Surrogate-model predictions

Q: What does ML-estimated HSE06 give for beryllium on the indium site adjacent to germanium on the indium site in c-indium oxide?
A: The Eb (Fermi energy at mid-gap, energy released on pairing) is 0.44 eV.

Task: estimate the surrogate HSE06 result for molybdenum on the titanium site adjacent to zinc on the strontium site in antiferrodistortive strontium titanate.
Answer: Eb (Mo_Ti (q = 0) + Zn_Sr (q = 0) -> (Mo_Ti-Zn_Sr) (q = 0), energy released on pairing) 0.1 eV

Q: What does surrogate HSE06 give for arsenic on the cerium site adjacent to indium on the cerium site in ceria (CeO2) [Fm-3m]?
A: The Eb (As_Ce (q = -3) + In_Ce (q = -1) -> (As_Ce-In_Ce) (q = -4), energy released on pairing) is 0.03 eV.

Q: What does ML-HSE06 give for a gallium vacancy defect adjacent to manganese at an interstitial site in wurtzite gallium nitride [P63mc]?
A: The Eb (Fermi energy at mid-gap, energy released on pairing) is 5.13 eV.

Q: What does ML-estimated HSE06 give for silver on the silicon site adjacent to fluorine on the silicon site in 3C-silicon carbide [F-43m]?
A: The Eb (Fermi energy at the valence band edge, energy released on pairing) is 1.37 eV.

Task: estimate the surrogate HSE06 result for a substitutional lutetium dopant adjacent to manganese at an interstitial site in diamond-cubic germanium [Fd-3m].
Answer: Eb (Fermi energy at mid-gap, energy released on pairing) 0.94 eV

Task: estimate the estimated HSE06 result for an aluminum vacancy defect adjacent to vanadium at an interstitial site in α-alumina [R-3c].
Answer: Eb (Vac_Al (q = -1) + vanadium_i (q = +3) -> (Vac_Al-vanadium_i) (q = +2), energy released on pairing) 4.32 eV

Q: What does ML-estimated HSE06 give for scandium on the boron site adjacent to hydrogen at an interstitial site in hexagonal boron nitride?
A: The Eb (Fermi energy at mid-gap, energy released on pairing) is 1.66 eV.

Task: estimate the ML-HSE06 result for magnesium on the gallium site adjacent to tungsten on the gallium site in monoclinic gallium oxide.
Answer: Eb (Mg_Ga (q = -1) + W_Ga (q = +2) -> (Mg_Ga-W_Ga) (q = +1), energy released on pairing) 0.87 eV

Q: What does surrogate HSE06 give for boron on the lanthanum site adjacent to indium on the aluminum site in rhombohedral perovskite lanthanum aluminate?
A: The Eb (B_La (q = +1) + In_Al (q = 0) -> (B_La-In_Al) (q = +1), energy released on pairing) is 0.49 eV.

Task: estimate the ML-HSE06 result for lutetium on the hafnium site adjacent to magnesium on the hafnium site in orthorhombic hafnium oxide [Pca21].
Answer: Eb (Lu_Hf (q = -1) + Mg_Hf (q = +1) -> (Lu_Hf-Mg_Hf) (q = 0), energy released on pairing) 0.85 eV

Task: estimate the ML-predicted HSE06 result for Si on S's site next to interstitial C in 2H-MoS2 [P63/mmc].
Answer: Eb (Si_S (q = -1) + C_i (q = +1) -> (Si_S-C_i) (q = 0), energy released on pairing) 2.6 eV

Q: What does surrogate HSE06 give for arsenic on the titanium site adjacent to rhenium on the titanium site in rutile (titanium dioxide)?
A: The Eb (As_Ti (q = +1) + Re_Ti (q = +2) -> (As_Ti-Re_Ti) (q = +3), energy released on pairing) is 0.1 eV.

Task: estimate the surrogate HSE06 result for Re on Al's site next to Zr on Al's site in wurtzite AlN [P63mc].
Answer: Eb (Fermi energy at the conduction band edge, energy released on pairing) 0.98 eV

Task: estimate the ML-HSE06 result for Mn on Hf's site next to Ta on Hf's site in HfZrO4 [Pc] (an ordered alloy).
Answer: Eb (Mn_Hf (q = +3) + Ta_Hf (q = +1) -> (Mn_Hf-Ta_Hf) (q = +4), energy released on pairing) -0.14 eV

Task: estimate the estimated HSE06 result for interstitial Be next to interstitial C in alpha-quartz GeO2 [P3121].
Answer: Eb (Fermi level at the host's own trapped hole's level, energy released on pairing) -2.04 eV

Task: estimate the ML-predicted HSE06 result for La on Zr's site next to P on O's site in monoclinic ZrO2 [P21/c].
Answer: Eb (La_Zr (q = -1) + P_O (q = +5) -> (La_Zr-P_O) (q = +4), energy released on pairing) 1.46 eV

Q: What does ML-HSE06 give for nitrogen on the oxygen site adjacent to sulfur on the oxygen site in wurtzite zinc oxide [P63mc]?
A: The Eb (N_O (q = +3) + S_O (q = 0) -> (N_O-S_O) (q = +3), energy released on pairing) is 0.7 eV.

Q: What does estimated HSE06 give for potassium on the indium site adjacent to tin on the gallium site in monoclinic IGZO [P2/m] (compositionally ordered alloy)?
A: The Eb (K_In (q = 0) + Sn_Ga (q = +1) -> (K_In-Sn_Ga) (q = +1), energy released on pairing) is 0.15 eV.

Q: What does ML-estimated HSE06 give for aluminum on the tin site adjacent to potassium at an interstitial site in alpha-tin monoxide [P4/nmm]?
A: The Eb (Al_Sn (q = -1) + K_i (q = +1) -> (Al_Sn-K_i) (q = 0), energy released on pairing) is 0.44 eV.

Q: What does surrogate HSE06 give for bromine on the tellurium site adjacent to iodine on the tellurium site in zinc-blende cadmium telluride [F-43m]?
A: The Eb (Fermi energy at mid-gap, energy released on pairing) is -0.18 eV.

Task: estimate the surrogate HSE06 result for copper on the tungsten site adjacent to indium on the tungsten site in 2H-tungsten diselenide.
Answer: Eb (Cu_W (q = -1) + In_W (q = -1) -> (Cu_W-In_W) (q = -2), energy released on pairing) 0.18 eV

Task: estimate the surrogate HSE06 result for fluorine on the arsenic site adjacent to niobium on the indium site in CuAu-I ordered In0.5Ga0.5As [P-4m2] (compositionally ordered alloy).
Answer: Eb (neutral pair from neutral constituents, energy released on pairing) 0.68 eV

Task: estimate the estimated HSE06 result for tin on the gallium site adjacent to potassium at an interstitial site in cubic gallium antimonide.
Answer: Eb (Sn_Ga (q = +1) + K_i (q = +1) -> (Sn_Ga-K_i) (q = +2), energy released on pairing) -0.21 eV